Output of a DFT surrogate for possibly hypothetical materials.

* BaScO₃ (P1̄, #2): ML-HSE06 electronic polarizability 9 Å³ per formula unit
* Mg₃RuO₅ (Ia3̄, #206): ML-r2SCAN ferromagnetic stabilization energy relative to the lowest competing magnetic order -3 meV per magnetic atom
* Sr₂YAlS₅ (Cmc2₁, #36): ML-r2SCAN+rVV10 largest gap in the phonon spectrum 56 cm⁻¹
* HfAlNi2Pd6 (Cm): ML-r2SCAN minimum plasma energy ħω_p 2.9 eV